Values estimated by a neural network for real and hypothetical materials:

We ran ML-r2SCAN+rVV10 on bilayer LuHCl (remark: this method failed a lab check) and found that its W_sep is 0.236 J m⁻².